Estimates from a network trained on simulations for real and hypothetical materials (not calculations):

Calculations on Ga(010)/1L arsenene with ML-r²SCAN+rVV10 yield an ideal work of separation (unrelaxed) of 0.92 J/m^2.
Calculations on amorphous P11Sb74Ag15 with ML-r²SCAN+rVV10 (remark: a learned potential made the glass) yield an energy of formation ΔEf of 0.15 eV per atom.
With ML-HSE06 + SOC, we obtain for In0.3125Ga0.6875Sb/CdS0.0625Se0.9375 on InAs(001) (remark: this method failed a lab check) a CBO (second layer − the first layer) of -0.54 eV.
With ML-hybrid DFT (HSE06), we obtain for a (100)-oriented surface of monoclinic As2Te2O (C2/m) (from the bulk band edges) a VBM depth below vacuum of 5.00 eV.
Calculations on a (102)-oriented surface of tetragonal KZn2GaTe4 (I-42m) with an ML model of the study of adsorption in HSE06 (starting from r²SCAN+rVV10's structures) yield a ΔE_H* (HSE06) of 0.73 eV.
With an ML model of a dielectric-dependent hybrid + SOC, we obtain for the junction between LaAlO3 and YSc0.5In0.5O3 (substrate: CaHfO3(001)) (remark: this method failed a lab check) a CBO (second layer − the first layer) of 1.02 eV.
Calculations on WMnAl (I4mm) with ML-PBEsol + SOC yield a resistivity ρ at 300 K of 35.3 μΩ cm.
Calculations on tetragonal Li3RuH7 (P4_2/mnm) with ML-hybrid DFT (HSE06) yield an ε∞ of 3.63.